Provenance: each value below was estimated by a machine-learned model emulating the named method, and none was calculated or measured. Some random noise has been added.

Result for an interstitial Pt atom and an empty Ti lattice site in adjacent positions in the TiO2 (P42/mnm) lattice, ML-HSE06 level, neutral binding energy (referenced to the two isolated neutral defects, positive if pairing is favoured): about 8.3 eV.
The ML-r2SCAN+rVV10 value of the relaxed work of separation (cost per unit area of detaching the film, with the impurity on the more favourable face) for rutile-type IrO2(110) covered first with 8.0 atoms of Cl per square nanometre and then with Pt(001) (remark: this method has passed no lab check, and failed one on pairs that react) is 0.9 J/m².
The work of separation for Nb-ended aluminium diboride-type NbB2(0001) covered first with 3.0e14 N atoms per square centimetre and then with Au(111) (remark: not checked against measurements), according to ML-r2SCAN, is 2.52 J/m².
ML-r2SCAN predicts the segregation energy per dopant atom for the Cr interstitial at the interface of Rh2Ge (Co2Si type) on Ge(111) (remark: an idealized interface) to be -2.49 eV.
Checked the ML-r2SCAN relaxed work of separation (impurity left on the energetically preferred surface) for Sb(0001) on FeB-type TiSi(210) with Cr at a coverage of 1.33 ML where the two meet (remark: not checked against measurements) and got 1.9 J/m².
Within the ML-HSE06 approximation, the binding energy (cost of moving the two defects far apart, all species neutral) for the F interstitial paired with interstitial Mn at nearest-neighbour distance in In0.5Ga0.5As, with In and Ga in alternate (001) planes (the real alloy is mostly random) takes the value about 1.01 eV.
For a layer of Au(111) on a substrate of Pd-ended PdCoO2(0001) (delafossite structure) with 4.2 atoms of O per square nanometre sandwiched between them (remark: this method has passed no lab check, and failed one on pairs that react), we find the ML-r2SCAN+rVV10 relaxed adhesion energy (work per area to split the interface, minimized over which surface keeps the impurity) to be 1.86 J/m2.
With exchange and correlation described by ML-HSE06, the defect-defect binding energy for the nearest-neighbour pair of one vanadium atom in place of a host Ga atom and one Cd atom in place of a host Ga atom in GaN (P63mc) (remark: all defects neutral) is 3.3 eV.
Method: ML-HSE06; property: binding energy; structure: substitutional Mn on the Ge site in the first coordination shell of one O atom in an interstitial position in Ge (remark: all defects neutral); value: 0.9 eV.
System: a dopant-vacancy complex of composition AsC3V in Si (Fd-3m); functional: ML-HSE06; total binding energy (energy released on assembling the neutral cluster from isolated neutral defects): 3.4 eV.
For reference, the ML-HSE06 binding energy for an interstitial Al atom as a nearest neighbour of Ag at an interstitial site in InGaAs2 (P-4m2) (remark: all defects neutral) is 0.61 eV.
The table lists the ML-HSE06 binding energy for the nearest-neighbour configuration of Co occupying one Si site and Cr on the Ge sublattice in SiGe (remark: all defects neutral) as 1.56 eV.
The stepwise interstitial binding energy obtained with ML-HSE06 for a vacant site bordered by one Sn in substitutional positions in Ge (Fd-3m) after capturing one Zn atom in an interstitial position (remark: all defects neutral) is 3.7 eV.
